Cmmm BiTi8O7(010) on P3121 Te(10-10)
functional: ML-r²SCAN+rVV10
remark: this method failed a lab check
work of separation: 1.27 J/m^2

NbC(100)–1L-HfSe2 interface
functional: ML-r²SCAN+rVV10
ideal work of separation (unrelaxed): 0.84 J/m^2

Rb2Se3(010) [Cmc2_1] with a ZnS(110) [F-43m] overlayer, lattice match 2
functional: ML-r²SCAN+rVV10 with HSE06 band edges
valence band step from the substrate to the film: -1.07 eV

BaLu2O4 in Pnma, bromine-for-oxygen substitution (Br_{O}), at the defect's most favorable μ limit
functional: ML-r²SCAN with HSE06 band edges
remark: further charges may be stable
ΔHf (EF = E_VBM + Eg/2): 1.46 eV

RbNaSO4 in P3m1
functional: ML-r2SCAN
valence-band hole effective mass: 7.4 m_0

amorphous Ni43Sn41Ga16 oxide
functional: ML-r2SCAN
remark: a learned potential made the glass
total dielectric constant (electronic + ionic): 13.8

Na2Te(111) [Fm-3m] with a SrHfO3(010) [Pnma] overlayer
functional: ML-r²SCAN+rVV10 with HSE06 band edges
valence band step from the substrate to the film: -2.27 eV

CoHg2Br6 in C2/m
functional: ML-r²SCAN+rVV10
valence-band hole effective mass: 2.16 m_0

CaSb4Te7(0001) surface in P-3m1
functional: ML-r2SCAN
surface energy: 0.06 J/m^2

LaMg3Ru in P21/m, (001) surface
functional: ML-RPBE
RPBE Ead(CO): -0.79 eV

junction between β-Al1.25In0.5Ga0.25O3 and β-Al1.5Ga0.5O3 on a (010) β-Al1.25In0.5Ga0.25O3 substrate
functional: an ML model of a dielectric-dependent hybrid+SOC
remark: this method failed a lab check
valence band step from the second layer to the first layer: -0.01 eV

Sc2CrPdIn2O2 in P-4m2
functional: ML-r2SCAN
formation enthalpy: -1.68 eV atom⁻¹